Estimated by a model fitted to DFT

Compound & Theory & Remark & Result \\
\hline
Cmcm ZrTe5(010) on Im-3m Fe(110) & ML-r2SCAN+rVV10 & - & work of interfacial separation 1.5 J/m^2 \\
P4$_2$/ncm AuI(001) grown on P-3m1 SrZn$_2$P$_2$(0001) & ML-r2SCAN+rVV10 & - & work of interfacial separation 0.3 J/m^2 \\
Pnnm InS(010) grown on P2$_1$2$_1$2$_1$ BaGeO$_3$(001) & ML-r2SCAN+rVV10 & - & work of interfacial separation 0.7 J/m^2 \\
Im-3m Nb(110) on P4/nmm LiOH(001) & ML-r2SCAN+rVV10 & this method failed a lab check: work of separation & work of interfacial separation 0.5 J/m^2 \\
P6$_3$/mmc Co(10-11) grown on R-3m Sb(0001) & ML-r2SCAN+rVV10 & - & work of interfacial separation 1.5 J/m^2 \\
C2/m Hf2Te(001) on I4/mcm Ta2B(101) & ML-r2SCAN+rVV10 & - & work of interfacial separation 2.7 J/m^2 \\
C2/m Y$_2$Si$_2$O$_7$(110) grown on Pn-3m Ag$_2$O(110) & ML-r2SCAN+rVV10 & - & work of interfacial separation 1.3 J/m^2 \\
Cmcm ZrSi(010) grown on P4/mmm SrNb$_4$O$_6$(001) & ML-r2SCAN+rVV10 & - & work of interfacial separation 1.2 J/m^2 \\
I4/mmm Pt2Si(112) on Pm-3m TiTc(100) & ML-r2SCAN+rVV10 & - & work of interfacial separation 3.7 J/m^2 \\
P-62m Pd$_2$Si(10-10) grown on Fm-3m Rh(110) & ML-r2SCAN+rVV10 & - & work of interfacial separation 4.1 J/m^2 \\
F-43m GaSb(110) grown on Pnma PbCl$_2$(101) & ML-r2SCAN+rVV10 & - & work of interfacial separation 0.6 J/m^2 \\
Co(0001) on Y2Si2O7(111) (thortveitite structure) & ML-r2SCAN+rVV10 & this method failed a lab check: a work of adhesion's change between two substrates & work of separation (WoS) 0.9 J/m^2 \\
P2$_1$3 PdGa(100) grown on I4/mcm CuAl$_2$(101) & ML-r2SCAN+rVV10 & - & work of interfacial separation 2.5 J/m^2 \\
P63/mmc VP(10-10) on I-4 Cu2ZnGeTe4(001) & ML-r2SCAN+rVV10 & this method failed a lab check: work of separation & work of interfacial separation 1.1 J/m^2 \\
Pa-3 PdSb2(100) on Fm-3m NbC(100) & ML-r2SCAN+rVV10 & - & work of interfacial separation 1.1 J/m^2 \\
P6/mmm TiB2(0001) on I-42d CuAlTe2(103) & ML-r2SCAN+rVV10 & this method failed a lab check: work of separation & work of interfacial separation 2.9 J/m^2 \\
Fd-3m HfMo2(111) on P-6m2 ZrTe(10-11) & ML-r2SCAN+rVV10 & - & work of interfacial separation 3.4 J/m^2 \\
Pm-3m MgAu(100) grown on P-4m2 HgCdTe$_2$(001) [zincblende (100)] & ML-r2SCAN+rVV10 & this method failed a lab check: work of separation & work of interfacial separation 1.2 J/m^2 \\
P42/nmc Nb4O5(101) on Im-3m W(110) & ML-r2SCAN+rVV10 & - & work of interfacial separation 3.2 J/m^2 \\
Im-3m Li(110) grown on P6$_3$/mmc MoTe$_2$(0001) & ML-r2SCAN+rVV10 & this method failed a lab check: work of separation & work of interfacial separation 0.9 J/m^2 \\
Fm-3m RbI(110) grown on C2/c SrAl$_4$O$_7$(001) & ML-r2SCAN+rVV10 & - & work of interfacial separation 0.7 J/m^2 \\
Pnma TiB(101) on P63/mmc Ti2AlC(0001) & ML-r2SCAN+rVV10 & - & work of interfacial separation 4.4 J/m^2 \\
P6$_3$/mmc SrAgP(10-10) grown on P-42$_1$m BaTe$_3$(101) & ML-r2SCAN+rVV10 & - & work of interfacial separation 0.9 J/m^2 \\
Cmcm CrB(111) on Fm-3m CdF2(111) & ML-r2SCAN+rVV10 & this method failed a lab check: work of separation & work of interfacial separation 0.9 J/m^2 \\